| Formula | Symmetry | Functional | Energy width ΔE of the hyperbolic window [eV] |
|---|---|---|---|
| YPd₅B₂ | #71 | ML-r²SCAN | 0.00 |
| Ba₂Bi₄Zn₃Ga | #115 | ML-r²SCAN | 0.58 |
| ordered Mg₀.₅Zn₁.₅Ni | #12 | ML-r²SCAN | 0.00 |
| Zr4AlSn | P4/mcc | ML-r²SCAN | 0.00 |
| AlV3Si4Ge2Ir6 | P4/mmm | ML-r²SCAN | 0.00 |
| Sc₄Zn₇InPd₄ | #123 | ML-r²SCAN | 0.00 |
| ZrNi6In | P4/mmm | ML-r²SCAN | 0.00 |
| MgCu₄BiGa₂ | #123 | ML-r²SCAN | 0.00 |
| ordered YMg₁.₅Zn₄.₅Sn₆ | #164 | ML-r²SCAN | 0.00 |
| Hf₁₃MgAg₃Bi₇ | #123 | ML-r²SCAN | 0.00 |
| CaLa₈Sc₃In₁₂Ge₁₂Pt₄ | #25 | ML-r²SCAN | 0.00 |
| Ga₂CoCuC | #123 | ML-r²SCAN | 0.00 |
| Be₆Tl₅N | #167 | ML-r²SCAN | 0.00 |
| CePtZnGe₂ | #119 | ML-r²SCAN | 0.00 |
| V₅Zn₂GaNi | #139 | ML-r²SCAN | 0.00 |
| SrHfZn₂₃Pd₃Pt | #12 | ML-r²SCAN | 0.00 |
| V₆Ga₃Fe₂₇Pt₂ | #12 | ML-r²SCAN | 0.00 |
| Mg₂Ti₄Fe₃Co₃Ir₂ | #35 | ML-r²SCAN | 0.00 |
| Ba5Sb2Al3Sn | P-6m2 | ML-r²SCAN | 0.02 |
| Sr₂MgYO₆ | #87 | ML-r²SCAN | 0.00 |
| Ca₂Mn₃Au₄ | #69 | ML-r²SCAN | 0.00 |
| YIrSc₂ | #63 | ML-r²SCAN | 0.00 |
| Zr₂W₂C₃ | #12 | ML-r²SCAN | 0.00 |
| Ta₈Pd₈RuRh₇ | #44 | ML-r²SCAN | 0.00 |